Surrogate-model predictions

## hexagonal Nb4AlC3(0001)/trigonal CaMg2As2(0001) stack
surrogate r²SCAN+rVV10 results
remark: this method failed a lab check: work of separation
W_sep: 1.82 J m⁻²